Machine-learning estimates, not calculations

compound & space group & case & theory & remark & result \\
\hline
4H-SiC & P63mc & Cl on C's site next to Sc on Si's site & surrogate HSE06 & - & binding energy (positive if they attract) (Cl_C(0) + Sc_Si(-1) → Cl_C–Sc_Si(-1)) 1.08 eV \\
orthorhombic hafnium dioxide & Pca21 & zirconium atom occupying a hafnium lattice site next to an indium atom occupying a hafnium lattice site (ZrHf–InHf) & ML-estimated HSE06 & shallow levels aren't counted & transition level above valence band (0/-1) 0.61 eV \\
tetragonal zirconium oxide & P42/nmc & interstitial germanium diffusion, charge state 0 & estimated r²SCAN & - & migration barrier 1.29 eV \\
θ-Al2O3 & C2/m & Fe on Al's site next to Si on Al's site & estimated HSE06 & - & binding energy (positive if they attract) (Fe_Al(-1) + Si_Al(0) → Fe_Al–Si_Al(-1)) 0.79 eV \\